None of the values below was calculated or measured; each is a machine-learned estimate of what the named method would yield. Some random noise has been added.

For the segregation energy (negative when the best interface site is more stable than a site inside the semiconductor) for the S_i defect at the boundary between Si(110) and a film of HfGe2 (C49) (remark: an idealized interface), the estimated r2SCAN value is -3.52 eV.
Modelling interstitial Li located at the Ge(001)/SrSi boundary (remark: an idealized interface) with estimated r2SCAN, one finds that the dopant segregation energy is -0.8 eV.
Note that the estimated r2SCAN segregation energy (negative when the best interface site is more stable than a site inside the semiconductor) for a single N atom replacing Si at an interface site in the Zr5Ge3/SiGe(110) stack (remark: an idealized interface) is -4.4 eV.
With the estimated r2SCAN functional, the relaxed separation work for the CuAu(101)-on-TaN(110) (rock salt structure) interface carrying H at a dose of 6.1e14 cm^-2 (remark: not checked against measurements) works out to 1.0 J/m².
Density functional theory with estimated HSE06 puts the interstitial trapping energy (energy before capture minus energy after, neutral charge states throughout) for the defect in germanium made by adding an interstitial S atom to the Be3V complex at about 5.6 eV.
Our estimated HSE06 estimate of the pair binding strength (energy by which the neutral pair lies below its separate neutral constituents) for Sn on the Si sublattice adjacent to an empty Si lattice site in SiGe is 0.39 eV.
Based on estimated HSE06, the binding energy (drop in energy from two distant neutral defects to one neutral pair) for a complex of Fe on the Ge sublattice and Ga at a site normally held by Si at nearest-neighbour separation in SiGe is estimated at about -0.1 eV.
For a single F interstitial attached to the dopant-decorated vacancy S2V in Ge, the interstitial trapping energy (energy before capture minus energy after, neutral charge states throughout) at the estimated HSE06 level of theory is about 1.71 eV.
We consider a vacancy decorated with four Al on adjacent substitutional sites in germanium after capturing the Ti_i defect (remark: all defects neutral), for which the estimated HSE06 interstitial trapping energy is about 2.0 eV.
Estimated relaxed adhesion energy (work per area to split the interface, minimized over which surface keeps the impurity) for the Co(0001)/Y2O3(110) (bixbyite structure) stack with Cl at a dose of 1.3e15 cm^-2 between the layers (remark: this method failed a lab check: a work of adhesion's change between two substrates) (estimated r2SCAN+rVV10): 0.8 J/m².
Our estimated HSE06 estimate of the pair binding energy for substitutional Bi in the first coordination shell of Be occupying one Ge site in Ge (remark: all defects neutral) is 1.62 eV.
In estimated HSE06, the defect binding energy (pair and separate parts all uncharged, positive means bound) associated with substitutional Se on the N site in the first coordination shell of Na on the B sublattice in cubic BN is about 4.68 eV.
Estimated r2SCAN+rVV10 work of adhesion (energy per area to part the interface into relaxed surfaces, leaving the impurity where the energy is lower) for a film of Co(0001) on molybdenum disilicide-type MoSi2(001) with C at 2/3 monolayer coverage at the interface (remark: this method has passed no lab check, and failed one on pairs that react): about 1.99 J/m2.
In this work, the sequential binding energy (energy with which the preformed neutral cluster holds one further neutral interstitial) for one Ag atom in an interstitial position attached to a vacancy with one B on neighbouring lattice sites in germanium at the estimated HSE06 level is 3.6 eV.
Estimated HSE06 | the Mg2AlV complex in Ge | overall cluster binding energy (all species neutral, positive when more stable than the fully separated parts) | 2.8 eV
With the estimated r2SCAN functional, the segregation energy (minimum dopant energy over interface sites minus its energy within the semiconductor) for one Ta atom in an interstitial position at the buried interface of Pd2Ga-covered Si(110) (remark: an idealized interface) works out to -2.3 eV.
Next is the first-neighbour pair formed by the Sc_Ga substitutional defect and an interstitial Nb atom in zinc-blende GaSb, where estimated HSE06 puts the binding energy (cost of moving the two defects far apart, all species neutral) at about 0.7 eV.
